{"formula": "Al₂O₃–HfMn interface", "xc": "ML-DFT-r2SCAN", "remark": "a learned potential made the glass", "unrelaxed work of separation [J m⁻²]": 3.33}
{"formula": "Th1 Zn3", "sg": "Pm3̄m", "xc": "ML-DFT-r2SCAN", "estimated energy gap [eV]": 0.00}
{"formula": "Nb₂Se (100) deposited on LiCl (100)", "xc": "ML-r2SCAN+rVV10 with HSE06 band edges", "remark": "this method failed a lab check", "Schottky barrier Φ_n [eV]": 3.41}
{"formula": "Al₄CO₄ (110)/BaAl₂O₄ (0001) interface", "xc": "ML-r2SCAN+rVV10", "remark": "this method failed a lab check", "work of separation [J m⁻²]": 2.15}
{"formula": "Cu1 O4 S1", "sg": "P6₃mc", "xc": "ML-r2SCAN and PBEsol+U", "ε_∞": 3.83}
{"formula": "V(110) on AlPO4(10−12) (berlinite structure)", "xc": "ML-r2SCAN+rVV10 with HSE06 band edges", "Schottky barrier Φ_n [eV]": 2.77}
{"formula": "β-(In₀.₁₂₅Ga₀.₈₇₅)₂O₃/β-Al₀.₅In₀.₅GaO₃ heterojunction, coherently strained to (001)-oriented β-Al₀.₂₅In₀.₅Ga₁.₂₅O₃", "xc": "an ML model of a dielectric-dependent hybrid+SOC", "remark": "this method failed a lab check", "valence band step from β-Al₀.₅In₀.₅GaO₃ to β-In₀.₂₅Ga₁.₇₅O₃ [eV]": -0.15}
{"formula": "Mg2Pd3", "sg": "C2/m", "case": "neutral Mg vacancy, Mg-rich", "xc": "ML-DFT-r2SCAN", "energy of formation [eV]": 2.54}